Surrogate-model predictions

The Ga_Ge–Cd_Ge center in tetragonal GeO2 was studied in ML-estimated HSE06, where its binding energy (positive if they attract) (Cd_Ge(0) + Ga_Ge(0) → Cd_Ge–Ga_Ge(0)) equals 0.68 eV. Vacancy-mediated gallium diffusion on the fluorine sublattice in fluorite-type CaF2 [Fm-3m] (q = +5) was studied in surrogate r2SCAN, where its migration barrier equals 2.53 eV. The Re_Hf–P_O center in monoclinic HfO2 [P21/c] was studied in ML-estimated HSE06, where its binding energy (positive if they attract) (between neutral defects) equals 2.65 eV. Within ML-HSE06, scandium hopping between interstitial positions in zinc-blende GaSb [F-43m] (q = +3) is found to have a migration barrier of 1.28 eV. Within estimated HSE06, Sb on Ge's site next to interstitial Li in diamond-cubic Ge [Fd-3m] (remark: shallow levels aren't counted) is found to have a transition level above valence band (+2/0) of 0.64 eV. Within surrogate HSE06, Hf on Ga's site next to Zn on Ga's site in wurtzite GaN [P63mc] is found to have a binding energy (positive if they attract) (between neutral defects) of 3.43 eV. Within surrogate HSE06, the O_i–K_i center in anatase TiO2 is found to have a binding energy (positive if they attract) (between neutral defects) of 0.84 eV. Within surrogate HSE06, the Nb_Si–F_O center in low quartz (SiO2) is found to have a binding energy (positive if they attract) (Fermi level at the conduction band's bottom) of 0.42 eV. The Sr_Al–B_Al center in w-AlN was studied in ML-estimated HSE06 (remark: shallow levels aren't counted), where its transition level above valence band (+2/+1) equals 0.08 eV. Within surrogate HSE06, the Cl_i–Mg_In center in zinc-blende InP [F-43m] is found to have a binding energy (positive if they attract) (Mg_In(-1) + Cl_i(+1) → Mg_In–Cl_i(0)) of 0.83 eV. Within ML-predicted HSE06, the Na_i–Te_O center in sapphire (Al2O3) is found to have a binding energy (positive if they attract) (Te_O(+3) + Na_i(+1) → Te_O–Na_i(+4)) of -0.62 eV. Within estimated HSE06, the Cr_i–Se_O center in tetragonal SrTiO3 [I4/mcm] is found to have a binding energy (positive if they attract) (Fermi level at the host's own trapped hole's level) of -1.07 eV. The H_i–Ti_Al center in rhombohedral LaAlO3 was studied in surrogate HSE06, where its binding energy (positive if they attract) (between neutral defects) equals 1.71 eV. The B_C–As_Si center in zinc-blende SiC was studied in ML-predicted HSE06, where its binding energy (positive if they attract) (As_Si(+1) + B_C(0) → As_Si–B_C(+1)) equals 0.72 eV. Within ML-predicted HSE06, the Br_Ge–B_Si center in zinc-blende Si0.5Ge0.5 (ordered alloy phase) is found to have a binding energy (positive if they attract) (B_Si(-1) + Br_Ge(+1) → B_Si–Br_Ge(0)) of 0.7 eV. The V_Zn–Ge_Zn center in B4 ZnO was studied in estimated HSE06 (remark: shallow levels aren't counted), where its transition level above valence band (+1/0) equals 0.44 eV.